Neural-network predictions for known or invented materials.

We ran ML-r²SCAN+U on a (110)-oriented surface of BNaO<sub>4</sub>Si (space group Pca2<sub>1</sub>) and found that its E<sub>surf</sub> is 0.89 J/m2.

We ran ML-r²SCAN on a (110)-oriented surface of InNiRhY (space group F-43m) and found that its E<sub>surf</sub> is 1.16 J/m2.

When the (10-10) surface of Sc3GaSiAuO9 (space group P3) is calculated with ML-r²SCAN+rVV10, the E<sub>surf</sub> is 1.33 J/m2.

When a (112)-oriented surface of Bi<sub>6</sub>CaFe<sub>6</sub> (space group Immm) is calculated with ML-r²SCAN, the E<sub>surf</sub> is 0.52 J/m2.

We ran ML-r²SCAN on a (10-10)-oriented surface of Be<sub>3</sub>Li<sub>5</sub>P<sub>2</sub>Pd<sub>15</sub> (space group P6/mmm) and found that its E<sub>surf</sub> is 1.30 J/m2.

We ran ML-r²SCAN on a (510)-oriented surface of AlAsS<sub>4</sub>Zn<sub>4</sub> (space group Cmc2<sub>1</sub>) and found that its E<sub>surf</sub> is 0.54 J/m2.

When a (101)-oriented surface of Nb<sub>5</sub>O<sub>9</sub>Sr<sub>2</sub> (space group P4/mmm) is calculated with ML-r²SCAN, the E<sub>surf</sub> is 1.49 J/m2.

When a (011)-oriented surface of Ce<sub>2</sub>O<sub>10</sub>U<sub>3</sub> (space group P-1) is calculated with ML-r²SCAN, the E<sub>surf</sub> is 0.98 J/m2.

We ran ML-r²SCAN on a (10-11)-oriented surface of Al<sub>2</sub>S<sub>3</sub> (aluminium sulfide) (space group R-3c) and found that its E<sub>surf</sub> is 0.56 J/m2.

We ran ML-r²SCAN on the (010) surface of Mg2CdO3 (space group Cc) and found that its E<sub>surf</sub> is 1.34 J/m2.

We ran ML-r²SCAN+U on a (010)-oriented surface of CrMgNiO<sub>9</sub>P<sub>2</sub> (space group Pnma) and found that its E<sub>surf</sub> is 0.96 J/m2.

When a (111)-oriented surface of Hf<sub>3</sub>N<sub>12</sub>W<sub>4</sub> (space group P4/nbm) is calculated with ML-r²SCAN, the E<sub>surf</sub> is 1.32 J/m2.